## HgGa4Sb4Te in R3m, V on Ga's site, in the growth that favours it most
ML-r2SCAN+rVV10 with HSE06 band edges results
remark: further charges may be stable
formation energy with Fermi level in mid gap: 1.57 eV

## Cu2WO4 (copper tungsten oxide) in P-1, #2, Ni_Cu center, at the chemical potential limit most favorable to the defect
ML-r2SCAN with HSE06 band edges results
remark: further charges may be stable
formation energy with Fermi level in mid gap: 1.01 eV

## Sr3AlSb3 (strontium aluminum antimonide) in Cmce, #64, Si_Al center, at the chemical potential limit most favorable to the defect
ML-r2SCAN+rVV10 with HSE06 band edges results
remark: further charges may be stable
formation energy with Fermi level in mid gap: 0.60 eV

## SnO2 in Pbcn, Ga on Sn's site, in the growth that favours it most
ML-r2SCAN with HSE06 band edges results
remark: further charges may be stable
formation energy with Fermi level in mid gap: 1.83 eV

## c-BN, vanadium substitutional on boron
an ML model of the study of a defect (r2SCAN, against HSE06's band edges) results
remark: further charges may be stable
defect's formation energy in mid-gap, under the growth that favours it: 5.62 eV

## Bi2Se3 (bismuth selenide) in R-3m, #166, H_i center, at the chemical potential limit most favorable to the defect
ML-r2SCAN+rVV10 with HSE06 band edges results
remark: further charges may be stable
formation energy with Fermi level in mid gap: 1.10 eV

## Sr4GeN4 in C2/c, Al on Ge's site
an ML model of the study of a defect (r2SCAN, against HSE06's band edges) results
remark: further charges may be stable
defect's formation energy in mid-gap, under the growth that favours it: 0.82 eV

## SrTiO3 (strontium titanium oxide) in Pm-3m, #221, Sn_i center
an ML model of the study of a defect (r2SCAN, against HSE06's band edges) results
remark: further charges may be stable
defect's formation energy in mid-gap, under the growth that favours it: 3.39 eV

## Y2GeO5 in Pnma, #62, Ge_i center, at the chemical potential limit most favorable to the defect
ML-r2SCAN with HSE06 band edges results
remark: further charges may be stable
formation energy with Fermi level in mid gap: 3.28 eV

## ZnV2O6 (zinc vanadium oxide) in Pbcn, #60, H_i center
an ML model of the study of a defect (r2SCAN, against HSE06's band edges) results
remark: further charges may be stable
defect's formation energy in mid-gap, under the growth that favours it: -0.39 eV

## HgCd3Te4 (mercury cadmium telluride) in P-4m2, #115, Tm_Hg center, at the chemical potential limit most favorable to the defect
ML-r2SCAN+rVV10 with HSE06 band edges results
remark: further charges may be stable
formation energy with Fermi level in mid gap: 0.95 eV

## Hf2ON2 in I4/mmm, #139, La_Hf center, at the chemical potential limit most favorable to the defect
ML-r2SCAN with HSE06 band edges results
remark: further charges may be stable
formation energy with Fermi level in mid gap: 2.89 eV

## BeGaSiP3 in P1, Be on P's site, in the growth that favours it most
ML-r2SCAN with HSE06 band edges results
remark: further charges may be stable
formation energy with Fermi level in mid gap: 2.44 eV

## CsCu7ReO7 in P1, Re on Cs's site, in the growth that favours it most
ML-r2SCAN with HSE06 band edges results
remark: further charges may be stable
formation energy with Fermi level in mid gap: 4.66 eV

## Ag₂CdSiS₄ in I4̄2m, terbium substituting for silver
an ML model of the study of a defect (r2SCAN, against HSE06's band edges) results
remark: further charges may be stable
defect's formation energy in mid-gap, under the growth that favours it: 2.07 eV

## Bi4As2Se3 in P-3m1, #164, Pb_Bi center
an ML model of the study of a defect (r2SCAN+rVV10, against HSE06's band edges) results
remark: further charges may be stable
defect's formation energy in mid-gap, under the growth that favours it: 0.32 eV

## Sr6CaZrB6O18 in R-3, #148, Cl_O center, at the chemical potential limit most favorable to the defect
ML-r2SCAN with HSE06 band edges results
remark: further charges may be stable
formation energy with Fermi level in mid gap: 1.41 eV

## Ba7SrTi8O24 (barium strontium titanium oxide) in I4mm, #107, Se_O center
an ML model of the study of a defect (r2SCAN, against HSE06's band edges) results
remark: further charges may be stable
defect's formation energy in mid-gap, under the growth that favours it: 2.01 eV

## scheelite NbLaO4, Nb_La center, at the chemical potential limit most favorable to the defect
ML-r2SCAN with HSE06 band edges results
remark: further charges may be stable
formation energy with Fermi level in mid gap: 0.62 eV

## Sr3ZnO4 (strontium zinc oxide) in P-43m, #215, Zn_i center, at the chemical potential limit most favorable to the defect
ML-r2SCAN with HSE06 band edges results
remark: further charges may be stable
formation energy with Fermi level in mid gap: 0.27 eV

## Sr3CaO4 in Cmmm, V on Ca's site, in the growth that favours it most
ML-r2SCAN with HSE06 band edges results
remark: further charges may be stable
formation energy with Fermi level in mid gap: 0.26 eV

## Bi2O2Te in I4/mmm, #139, As_Te center
an ML model of the study of a defect (r2SCAN, against HSE06's band edges) results
remark: further charges may be stable
defect's formation energy in mid-gap, under the growth that favours it: 1.30 eV

## Zn2Cd4Te4PbSe3 in Pm, #6, K_Pb center
an ML model of the study of a defect (r2SCAN+rVV10, against HSE06's band edges) results
remark: further charges may be stable
defect's formation energy in mid-gap, under the growth that favours it: 0.06 eV

## GaMgAgY3K3Se3S6 in P1, #1, F_S center
an ML model of the study of a defect (r2SCAN, against HSE06's band edges, with one trapped carrier's self-interaction removed) results
remark: further charges may be stable
defect's formation energy in mid-gap, under the growth that favours it: 1.63 eV

## BeSnAsP in I2₁2₁2₁, Ag on the Be site, optimal growth conditions for forming the defect
ML-r2SCAN with HSE06 band edges results
remark: further charges may be stable
formation energy with Fermi level in mid gap: 0.98 eV

## Zn2TeSe in P-4m2, B on Te's site, in the growth that favours it most
ML-r2SCAN+rVV10 with HSE06 band edges results
remark: further charges may be stable
formation energy with Fermi level in mid gap: 2.23 eV

## In3AlN4 in I-42m, Cu on Al's site, in the growth that favours it most
ML-r2SCAN with HSE06 band edges results
remark: further charges may be stable
formation energy with Fermi level in mid gap: 2.90 eV

## Sr4WN4 (strontium tungsten nitride) in P21/c, #14, S_N center, at the chemical potential limit most favorable to the defect
ML-r2SCAN with HSE06 band edges results
remark: further charges may be stable
formation energy with Fermi level in mid gap: 1.93 eV

## AgCd2TlSeS3 in P-1, #2, Va_Se center, at the chemical potential limit most favorable to the defect
ML-r2SCAN+rVV10 with HSE06 band edges results
remark: further charges may be stable
formation energy with Fermi level in mid gap: 1.38 eV

## MgSr4O5 (magnesium strontium oxide) in P3m1, #156, In_i center, at the chemical potential limit most favorable to the defect
ML-r2SCAN with HSE06 band edges results
remark: further charges may be stable
formation energy with Fermi level in mid gap: 2.65 eV

## YAgSnS3 (yttrium silver tin sulfide) in Pnma, #62, Va_S center, at the chemical potential limit most favorable to the defect
ML-r2SCAN with HSE06 band edges results
remark: further charges may be stable
formation energy with Fermi level in mid gap: 1.97 eV

## TiBaSi3O9 in P-6c2, #188, Va_O center, at the chemical potential limit most favorable to the defect
ML-r2SCAN with HSE06 band edges results
remark: further charges may be stable
formation energy with Fermi level in mid gap: 0.14 eV